# Estimates from a network trained on simulations for real and hypothetical materials

compound	theory	remark	mass density ρm [g/cm3]
amorphous Hf61Sc21La18 oxynitride with 50% N	ML-r2SCAN+rVV10	a learned potential made the glass	8.06
amorphous B23Co34Fe43 alloy	ML-r2SCAN meta-GGA	a learned potential made the glass	7.71
a-Hf0.85Zr0.08B0.07O1.965	ML-r2SCAN+rVV10	a learned potential made the glass	8.83
a-Ti0.66Hf0.21Y0.13O1.935	ML-r2SCAN+rVV10	a learned potential made the glass	5.39
amorphous Te80Hf20 oxide	ML-r2SCAN+rVV10	a learned potential made the glass	6.06
a-Sn0.55W0.24Zn0.21O2.03	ML-r2SCAN+rVV10	a learned potential made the glass	6.48
a-B71P29	ML-r2SCAN meta-GGA	a learned potential made the glass	4.30
a-Al0.45Hf0.36La0.19O1.68	ML-r2SCAN+rVV10	a learned potential made the glass	6.36
amorphous Mo47Si7Zn46 alloy	ML-r2SCAN meta-GGA	a learned potential made the glass	8.59
a-Si0.59La0.41O1.795	ML-r2SCAN+rVV10	a learned potential made the glass	4.26
amorphous Ta44Co38Si18 oxide	ML-r2SCAN+rVV10	a learned potential made the glass	6.07
a-Ge38S31Sb31	ML-r2SCAN+rVV10	a learned potential made the glass	4.71